| compound | method | free energy of segregation to grain boundaries [eV] |
|---|---|---|
| O-doped Cu at 650 K | ML-r²SCAN | -0.83 |